K-terminated KMgF₃(001)–Al(001) interface
functional: ML-r²SCAN+rVV10
remark: this method failed a lab check
interfacial work of separation: 0.23 J/m²

TiO2-terminated SrTiO₃(001)–Sr(111) interface
functional: ML-r²SCAN+rVV10
remark: this method failed a lab check
interfacial work of separation: 2.10 J/m²

NaF(110)–CuZn(110) interface
functional: ML-r²SCAN+rVV10
remark: this method failed a lab check
interfacial work of separation: 0.55 J/m²

MgF₂(110)–Os(0001) interface
functional: ML-r²SCAN+rVV10
remark: this method failed a lab check
interfacial work of separation: 0.64 J/m²

baddeleyite-type ZrO₂(111)–Cu(111) interface
functional: ML-r²SCAN+rVV10
remark: this method failed a lab check
interfacial work of separation: 0.95 J/m²

Bi(0001) on B-ended TiB2(0001) (aluminium diboride structure)
functional: ML-r²SCAN+rVV10
remark: this method failed a lab check
interfacial work of separation: 1.45 J/m²

BaO(110)–Sr(111) interface
functional: ML-r²SCAN+rVV10
remark: this method failed a lab check
interfacial work of separation: 1.04 J/m²

BiOCl(001)–In(101) interface
functional: ML-r²SCAN+rVV10
remark: this method failed a lab check
interfacial work of separation: 0.30 J/m²

NaF(110)–Ni(001) interface
functional: ML-r²SCAN+rVV10
remark: this method failed a lab check
interfacial work of separation: 0.76 J/m²

TiSi(210)–La(001) interface
functional: ML-r²SCAN+rVV10
remark: this method failed a lab check
interfacial work of separation: 2.31 J/m²

TiAl-terminated Ti₃AlN(001)–Cu(001) interface
functional: ML-r²SCAN+rVV10
remark: this method failed a lab check
interfacial work of separation: 3.28 J/m²

Sr(111) on SrF2(111) (fluorite structure)
functional: ML-r²SCAN+rVV10
remark: this method failed a lab check
interfacial work of separation: 0.44 J/m²

HfSi₂(101)–Re(0001) interface
functional: ML-r²SCAN+rVV10
remark: this method failed a lab check
interfacial work of separation: 4.05 J/m²

MgSiN₂(100)–Ta(110) interface
functional: ML-r²SCAN+rVV10
remark: this method failed a lab check
interfacial work of separation: 2.89 J/m²

bixbyite-type In₂O₃(110)–Ir(111) interface
functional: ML-r²SCAN+rVV10
remark: this method failed a lab check
interfacial work of separation: 1.85 J/m²

Ca-terminated CaSnO₃(010)–V(110) interface
functional: ML-r²SCAN+rVV10
remark: this method failed a lab check
interfacial work of separation: 1.86 J/m²

Pt₂Si(101)–V(110) interface
functional: ML-r²SCAN+rVV10
remark: this method failed a lab check
interfacial work of separation: 4.20 J/m²

CaCO₃(10−14)–Ag(001) interface
functional: ML-r²SCAN+rVV10
remark: this method failed a lab check
interfacial work of separation: 0.51 J/m²

NiSi₂(111)–Ir(111) interface
functional: ML-r²SCAN+rVV10
remark: this method failed a lab check
interfacial work of separation: 3.98 J/m²

TiAl-terminated Ti₃AlN(111)–Sn(100) interface
functional: ML-r²SCAN+rVV10
remark: this method failed a lab check
interfacial work of separation: 2.82 J/m²

Al(111) on Al-ended Ti2AlC(0001) (211 MAX structure)
functional: ML-r²SCAN+rVV10
remark: this method failed a lab check
interfacial work of separation: 2.10 J/m²

Na(110) on Ti-ended CaTiO3(010) (orthorhombic perovskite structure)
functional: ML-r²SCAN+rVV10
remark: this method failed a lab check
interfacial work of separation: 1.08 J/m²

MgTiO₃(0001)–In(101) interface
functional: ML-r²SCAN+rVV10
remark: this method failed a lab check
interfacial work of separation: 0.66 J/m²

NbN(110)–Pt(001) interface
functional: ML-r²SCAN+rVV10
remark: this method failed a lab check
interfacial work of separation: 4.09 J/m²